Estimated by a model fitted to DFT

formula; space group; case; functional; remark; (1+/1-) defect level above the top of the valence band [eV]
HfZrO4; Pc, #7; Ba_Hf–P_Zr, ordered arrangement of the alloy atoms; ML-predicted hybrid DFT (HSE06); shallow levels aren't counted; 1.57